ML-r2SCAN+rVV10 with HSE06 band edges gives a hexagonal Ti₂InN(0001) contact on rhombohedral La₄Ti₃O₁₂(0001) (remark: this method failed a lab check) an electron barrier of 0.3 eV.